Properties predicted by machine learning (not simulated directly):

ML-DFT-HSE06 run on Ge2InSbSe5 [C2/c, no. 15] finished: predicted least direct gap with spin-orbit coupling = 1.21 eV
ML-GW (G₀W₀@r²SCAN) run on CaGa2GeN4 [I-42m, no. 121] finished: predicted least direct gap with spin-orbit coupling = 3.32 eV
ML-DFT-HSE06 run on TlAs4F13 [I-4, no. 82] finished: predicted least direct gap with spin-orbit coupling = 6.71 eV
ML-r²SCAN+rVV10 run on C14H9Cl2N [P-1, no. 2] finished: predicted least direct gap with spin-orbit coupling = 2.80 eV